Estimated by a model fitted to DFT

Within estimated r²SCAN+rVV10, Pm-3m CuAu3(110) on Fm-3m Pd(110) is found to have a separation work of 3.98 J/m^2.